Approximate values: calculated results with some random noise added.

Estimated segregation energy per defect for the Σ9(221) Cu GB co-doped with O at interstitial position 1 and S replacing the Cu atom with the small local volume (approximate r2SCAN meta-GGA): -0.81 eV.
Note on Mo Σ3(111) GB + V_Mo (loose site): segregation energy per defect with approximate r²SCAN (VASP, on a learned potential's structure, cutoff ev: 450, mesh ang: 32, semicore: True) is about -3.05 eV.
Evaluating the segregation energy per defect for a Σ11(113) grain boundary in Rh with O in hole 1 with approximate r2SCAN meta-GGA gives about -1.14 eV.
Here the segregation energy per defect for a (10-11) Ru GB with O solute in interstitial void 1 is given by approximate LDA (VASP, on a learned potential's structure, mesh ang: 32) as about -1.17 eV.
Our approximate LDA (Quantum ESPRESSO, on a learned potential's structure, mesh ang: 48) estimate of the segregation energy per defect for the Cu Σ5(210) GB with S inserted into cavity 1 is about -0.88 eV.
Density functional theory with approximate r²SCAN (Ansatz, on a learned potential's structure, coarse mesh) puts the segregation energy per defect for a Σ27(115) CSL boundary in copper with S substituted for the loosely packed Cu atom in the 2-fold cell at about -0.6 eV.
Based on approximate r²SCAN (VASP, on a learned potential's structure, cutoff ev: 450, mesh ang: 32, semicore: True), the segregation energy per defect for a Σ9(114) grain boundary in W with P in hole 1 and C in hole 3 is estimated at -2.3 eV.
For a system consisting of the second configuration of the W Σ27(552) GB with substitutional F at the open site and substitutional H at the compressed site, the approximate r²SCAN (Ansatz, on a learned potential's structure, grain ang: 14, mesh ang: 32, relaxed ang: 10) segregation energy per defect is about -0.47 eV.
For a Σ = 5 (310) CSL boundary in Mo containing a monovacancy at the site of large atomic volume, the segregation energy per defect expected from approximate r2SCAN meta-GGA is -3.08 eV.
The approximate r²SCAN (Ansatz, on a learned potential's structure, mesh ang: 32) result for the segregation energy per defect of a Σ13(320) grain boundary in Mo, second form, with C in hole 1 is -2.27 eV.
This section concerns a Σ11(113) grain boundary in cobalt with phosphorus replacing the host atom at the most spacious site, whose segregation energy per defect in approximate r²SCAN (VASP, cutoff ev: 450, mesh ang: 32) is about -0.03 eV.
[approximate r2SCAN meta-GGA] The segregation energy per defect for a (11-23) grain boundary in Ru with S in hole 2 and S for its tight atom is about -1.77 eV.
Result for a Σ5(310) grain boundary in Mo with C at interstitial site 1, O at interstitial site 2 and substitutional C at the tight site, approximate r²SCAN (Ansatz, on a learned potential's structure, grain ang: 15, mesh ang: 32, relaxed ang: 10) level, segregation energy per defect: -1.8 eV.
For the segregation energy per defect of the Σ5(310) W GB interstitially co-doped with Si at position 1 and C at position 3, approximate r2SCAN meta-GGA yields -1.5 eV.
